| formula | space group | case | functional | result |
|---|---|---|---|---|
| Hg₄Hf₆C₅ | P3̄m1, trigonal | - | ML-r2SCAN meta-GGA | mean sound speed 2.57 km/s |
| Au₃Cu₆Hf₇Eu₃ | P3̄, trigonal | V_Hf⁰ | ML-r2SCAN meta-GGA | change of the net moment by a vacancy 0.547 μB |
| Cu₁₀Zn₃Sc₃ZrSr | P3m1, trigonal | - | ML-r2SCAN meta-GGA | interband ε2 (1.25 eV) 27.1 |
| AgCu₂Pd | P4/mmm, tetragonal | - | ML-r2SCAN meta-GGA | unscreened plasma energy of free electrons 7.01 eV |
| RaCs₂Cl₃F | Pm3̄m, cubic | - | ML-r2SCAN+rVV10 shifted to the HSE06 gap | onset of direct absorption at 10 per μm 7.19 eV |
| C₁₄H₁₄B₂N₂O₁₂Mn | P1̄, triclinic | - | ML-HSE06 hybrid DFT | predicted least direct gap with spin-orbit coupling 2.87 eV |
| Co₂InCrTiY₃ | P4/mmm, tetragonal | - | ML-r2SCAN meta-GGA | hydrostatic bulk modulus 79 GPa |
| La₃P₃RhPd₂ | P6̄2m, hexagonal | - | ML-r2SCAN meta-GGA | width of hyperbolic range 0.000 eV |
| PbPd₂Co₂Zr₃ | P3̄m1, trigonal | - | ML-r2SCAN meta-GGA | states at Fermi level with spin-orbit coupling 0.441 per eV per atom |
| Cr₂MoCu₂ | R3̄m, rhombohedral | - | ML-r2SCAN meta-GGA | interband ε2 (3 eV) 23.1 |
| Ir₃Si(001)/Ir₂Si(010) | - | - | ML-r2SCAN+rVV10 | contact potential 0.08 eV |
| Ba2Ca2P2Se | I4/mmm | - | ML-r2SCAN+rVV10 shifted to the HSE06 gap | direct absorption at 589 nm 9.7 per μm |
| Ba₄OS₃ | Pmmm, orthorhombic | - | ML-r2SCAN+rVV10 shifted to the HSE06 gap | efficiency of an ideal solar cell 0.5 μm thick by direct absorption 3.8 % |
| Sr3TlGe | P4/mmm | - | ML-r2SCANh | density 5.17 g/cm³ |
| SnMnRu2 | F-43m | - | ML-r2SCAN meta-GGA | cohesive energy 4.95 eV/atom |
| Cs2TeH6BrClO6 | C2/c | - | ML-r2SCAN meta-GGA | gap slope with pressure 77 meV/GPa |